Estimated by a model fitted to DFT

LaRh(010) (Cmcm) on top of AlInN2(100) (Pmc2_1) [wurtzite (11-20)] by ML-estimated r2SCAN+rVV10 (remark: this method failed a lab check: work of separation) → work of separation 2.4 J/m2
Pd(001) deposited on α-silicon nitride-structured Si3N4(10−10) by ML-estimated r2SCAN+rVV10 (remark: this method failed its lab check) → work of separation 2.6 J/m2
Pd4Se(001) (P-42_1c) on top of Bi2SiO5(110) (Cmc2_1) by ML-estimated r2SCAN+rVV10 (remark: this method failed a lab check: work of separation) → work of separation 1.4 J/m2
NiGe(101) (Pnma) on top of RbPrSe2(0001) (R-3m) by ML-estimated r2SCAN+rVV10 (remark: this method failed a lab check: work of separation) → work of separation 0.5 J/m2
ZrTe(11-20) (P-6m2) on top of CrB(111) (Cmcm) by ML-estimated r2SCAN+rVV10 → work of separation 2.3 J/m2
MoSi2(001) (I4/mmm) on top of Sb2S3(100) (Pnma) by ML-estimated r2SCAN+rVV10 (remark: this method failed a lab check: work of separation) → work of separation 1.2 J/m2
WSi2(101) (I4/mmm) on top of ZrB2(11-20) (P6/mmm) by ML-estimated r2SCAN+rVV10 → work of separation 3.5 J/m2
P6/mmm CoSn(10-10) on Fd-3m Ge(111) by ML-estimated r2SCAN+rVV10 (remark: this method failed a lab check: work of separation) → work of separation 2.1 J/m2
W(110) on Sn-ended Zr2SnC(0001) (211 MAX structure) by ML-estimated r2SCAN+rVV10 (remark: this method has passed no lab check, and failed one on pairs that react) → work of separation 3.6 J/m2
Au(001) deposited on NbSi2(11−21) by ML-estimated r2SCAN+rVV10 (remark: this method has passed no lab check, and failed one on pairs that react) → work of separation 2.7 J/m2
MgCu2(111) (Fd-3m) on top of Ag(100) (Fm-3m) by ML-estimated r2SCAN+rVV10 → work of separation 2.4 J/m2
In(110) (I4/mmm) on top of HfN(100) (Fm-3m) by ML-estimated r2SCAN+rVV10 → work of separation 1.4 J/m2
P63/mmc Ti(10-11) on C2/m TaAs2(20-1) by ML-estimated r2SCAN+rVV10 → work of separation 4.6 J/m2
KYS2(10-14) (R-3m) on top of SiGe(110) (F-43m) by ML-estimated r2SCAN+rVV10 → work of separation 0.7 J/m2
CuZn(110) deposited on Nb2C(01−11) by ML-estimated r2SCAN+rVV10 (remark: this method has passed no lab check, and failed one on pairs that react) → work of separation 3 J/m2
Al3Sc(111) deposited on VSi2(0001) by ML-estimated r2SCAN+rVV10 (remark: this method has passed no lab check, and failed one on pairs that react) → work of separation 2.9 J/m2
Li(110) on MoN(0001) (δ-MoN structure) by ML-estimated r2SCAN+rVV10 (remark: this method has passed no lab check, and failed one on pairs that react) → work of separation 3.3 J/m2
NiAl(110) (Pm-3m) on top of HfIr3(100) (Pm-3m) by ML-estimated r2SCAN+rVV10 → work of separation 4.9 J/m2
SiO2(10-11) (P3_221) on top of Ca3BiN(110) (Pm-3m) by ML-estimated r2SCAN+rVV10 → work of separation 2.1 J/m2
Sn(101) (I4_1/amd) on top of RbErS2(0001) (R-3m) by ML-estimated r2SCAN+rVV10 (remark: this method failed a lab check: work of separation) → work of separation 0.3 J/m2
CsF(100) (Fm-3m) on top of KLaS2(10-14) (R-3m) by ML-estimated r2SCAN+rVV10 → work of separation 0.6 J/m2
NbO(100) (Pm-3m) on top of Ag2O(100) (Pn-3m) by ML-estimated r2SCAN+rVV10 (remark: this method failed a lab check: work of separation) → work of separation 4.4 J/m2
Al(111) on TiO2(001) (anatase structure) by ML-estimated r2SCAN+rVV10 (remark: this method failed a lab check: a work of adhesion's change between two substrates) → work of separation 1.1 J/m2
YB4(100) (P4/mbm) on top of Ge(111) (Fd-3m) by ML-estimated r2SCAN+rVV10 (remark: this method failed a lab check: work of separation) → work of separation 2.7 J/m2
I4/mmm Ba2ZnN2(001) on P21/c TlAsS2(001) by ML-estimated r2SCAN+rVV10 → work of separation 0.7 J/m2
Fm-3m Ir(111) on P63/mmc CuS(0001) by ML-estimated r2SCAN+rVV10 → work of separation 2.2 J/m2
PrCd(100) (Pm-3m) on top of MgAs4(101) (P4_12_12) by ML-estimated r2SCAN+rVV10 (remark: this method failed a lab check: work of separation) → work of separation 2.8 J/m2
TbTe(100) (Fm-3m) on top of LiTa3O8(010) (C2/c) by ML-estimated r2SCAN+rVV10 (remark: this method failed a lab check: work of separation) → work of separation 1 J/m2
Cu3Sn(100) (Pmmn) on top of CuInSe2(101) (I-42d) by ML-estimated r2SCAN+rVV10 (remark: this method failed a lab check: work of separation) → work of separation 0.9 J/m2
Pm-3m YZn(111) on P-3m1 Sb2Te(0001) by ML-estimated r2SCAN+rVV10 → work of separation 2.6 J/m2
KLuS2(10-14) (R-3m) on top of CdSe(110) (F-43m) by ML-estimated r2SCAN+rVV10 → work of separation 0.5 J/m2
CoB(210) (Pnma) on top of YZn(100) (Pm-3m) by ML-estimated r2SCAN+rVV10 → work of separation 3.7 J/m2